Estimates for ideal, clean interfaces

{"formula": "I4/mcm Mo2B(211) grown on P-6m2 TaN(10-11)", "xc": "surrogate r2SCAN+rVV10", "interfacial work of separation [J/m2]": 4.93}
{"formula": "Cmcm TiSi2(021) grown on Pm-3m VRh3(110)", "xc": "surrogate r2SCAN+rVV10", "interfacial work of separation [J/m2]": 4.97}
{"formula": "I4/mmm NbGa3(001) on I4/mmm Sr3Ti2O7(001)", "xc": "surrogate r2SCAN+rVV10", "remark": "this method failed a lab check: work of separation", "interfacial work of separation [J/m2]": 1.72}
{"formula": "CuAu(101) on top of WB(112) (α-MoB type)", "xc": "surrogate r2SCAN+rVV10", "remark": "this method has passed no lab check, and failed one on pairs that react", "interfacial work of separation [J/m2]": 3}